Compound & Space group & Method & K0 [GPa] \\
\hline
In3AsSe6 & P-1 & ML-r²SCAN+rVV10 & 26.5 \\
Ba2ZnSn3Ge2 & No. 38 & ML-r²SCAN+rVV10 & 44.7 \\